Machine-learning estimates, not calculations

- zinc-blende ZnSe (F-43m), Ti on Zn's site next to Ti on Zn's site: ML-hybrid DFT (HSE06) E_bind (neutral pair from neutral constituents, energy cost of separating the pair) 0.22 eV
- β-Ga₂O₃ (C2/m, No. 12), pair made of lithium substituting for gallium and the gallium vacancy: ML-predicted hybrid DFT (HSE06) E_bind (Li(Ga)⁺¹ + V(Ga)⁺¹ ⇌ (Li(Ga)–V(Ga))⁺², energy cost of separating the pair) 1.03 eV
- hexagonal La₂O₃, pair made of beryllium substituting for lanthanum and a potassium interstitial: ML-predicted hybrid DFT (HSE06) (remark: shallow levels aren't counted) (0/-2) defect level above the top of the valence band 4.86 eV
- zinc blende CdTe (F4̄3m, No. 216), Wᵢ migration, +6 charge state: ML-predicted hybrid DFT (HSE06) migration barrier 1.87 eV
- argutite (GeO₂), pair made of nitrogen substituting for oxygen and zirconium substituting for germanium: ML-hybrid DFT (HSE06) (remark: shallow levels aren't counted) (+3/0) defect level above the top of the valence band 0.52 eV
- wurtzite ZnO (P6₃mc, No. 186), pair made of gallium substituting for zinc and a copper interstitial: ML-predicted hybrid DFT (HSE06) E_bind (Fermi energy at the valence band edge, energy cost of separating the pair) -1.12 eV
- theta-Al2O3 (C2/m), F on O's site next to Mn on Al's site: estimated hybrid DFT (HSE06) E_bind (Fermi energy at mid-gap, energy cost of separating the pair) 0.99 eV
- monoclinic HfO₂ (P2₁/c, No. 14), pair made of lutetium substituting for hafnium and a chromium interstitial: ML-predicted hybrid DFT (HSE06) E_bind (Lu(Hf)⁻¹ + Crᵢ⁺⁴ ⇌ (Lu(Hf)–Crᵢ)⁺³, energy cost of separating the pair) 1.19 eV
- ordered Hf₀.₅Zr₀.₅O₂ (Pc, No. 7), pair made of lithium substituting for hafnium and the oxygen self-interstitial, compositionally ordered alloy: estimated hybrid DFT (HSE06) (remark: shallow levels aren't counted) (+1/0) defect level above the top of the valence band 1.17 eV
- sinoite (Si₂N₂O), pair made of carbon substituting for nitrogen and a sodium interstitial: surrogate hybrid DFT (HSE06) E_bind (C(N)⁰ + Naᵢ⁺¹ ⇌ (C(N)–Naᵢ)⁺¹, energy cost of separating the pair) 0.11 eV
- InGaZnO₄ (P2/m, No. 10), pair made of zirconium substituting for indium and the indium vacancy, compositionally ordered alloy: ML-hybrid DFT (HSE06) E_bind (Zr(In)⁺¹ + V(In)⁻³ ⇌ (Zr(In)–V(In))⁻², energy cost of separating the pair) 1.4 eV
- TiO2 (P42/mnm), Mn migration by the interstitial mechanism, rutile, charge +4: surrogate hybrid DFT (HSE06) migration barrier 1.28 eV
- diamond-cubic Ge, pair made of substitutional barium and substitutional zinc: estimated hybrid DFT (HSE06) (remark: shallow levels aren't counted) (-1/-2) defect level above the top of the valence band 0.56 eV
- wurtzite GaN (P63mc), Mg on Ga's site next to Na on Ga's site: ML-predicted hybrid DFT (HSE06) (remark: shallow levels aren't counted) (-2/-3) defect level above the top of the valence band 1.9 eV
- zinc blende InP (F4̄3m, No. 216), pair made of boron substituting for indium and the phosphorus self-interstitial: ML-predicted hybrid DFT (HSE06) E_bind (B(In)⁰ + Pᵢ⁺³ ⇌ (B(In)–Pᵢ)⁺³, energy cost of separating the pair) 0.93 eV
- CuAu-I ordered In₀.₅Ga₀.₅As, pair made of germanium substituting for indium and the gallium vacancy, compositionally ordered alloy: ML-estimated hybrid DFT (HSE06) E_bind (neutral pair from neutral constituents, energy cost of separating the pair) 1.01 eV